Learned estimates of DFT results for materials that may not exist (not simulated directly):

compound; method; remark; CBO (LuNO4 relative to 4H-SiC) [eV]
4H-SiC–a-LuNO4 interface; ML-r2SCAN with hybrid band edges; "a learned potential made the glass; this method failed a lab check"; 0.75